# Values estimated by a neural network for real and hypothetical materials (not simulated directly)

formula	space group	method	interband contribution to ε2 at 5 eV
CsCaFe₄P₄	No. 166	ML-r2SCAN	6.8
Hf₂Sc₂TiGe₂Sb₅	No. 99	ML-r2SCAN	12